Estimates from a network trained on simulations

crystal, theory, interfacial dipole shift [eV]
Fm-3m YSb(100) on P-4m2 InGaSb2(001) [zincblende (100)], ML-r2SCAN+rVV10, -0.27
IrF3 (0001) with a NiAl (110) overlayer, ML-r2SCAN+rVV10, -1.96
Si (100) with a ZrSiO4 (100) overlayer, ML-r2SCAN+rVV10, -0.82
In2S3 (001) with a TiAl3 (112) overlayer, ML-r2SCAN+rVV10, -0.61
GaBO3 (10-14) with an YAg (100) overlayer, ML-r2SCAN+rVV10, -1.11
Fm-3m HfN(100) on Pm-3m BaSnO3(110), ML-r2SCAN+rVV10, -2.05
BiOBr (001) with a SrTiO3 (100) overlayer, ML-r2SCAN+rVV10, 0.58
Zn2PN3 (100) with a Rb2S (111) overlayer, ML-r2SCAN+rVV10, -2.63